Hf3Pd on a-ZrO2, with 2 interfacial O atoms per nm²; ML-r²SCAN (remark: a learned potential made the glass); work of separation with slabs frozen at the interface geometry: 4.30 J/m²
IrLu on amorphous HfSiO4 with 4.5 O/nm² between them; ML-r²SCAN (remark: a learned potential made the glass); work of separation with slabs frozen at the interface geometry: 2.67 J/m²
W3N on a-ZrO2, with 7 interfacial O atoms per nm²; ML-r²SCAN (remark: a learned potential made the glass); work of separation with slabs frozen at the interface geometry: 3.30 J/m²
Y3Si on a-HfO2, with 2 interfacial O atoms per nm²; ML-r²SCAN (remark: a learned potential made the glass); work of separation with slabs frozen at the interface geometry: 3.91 J/m²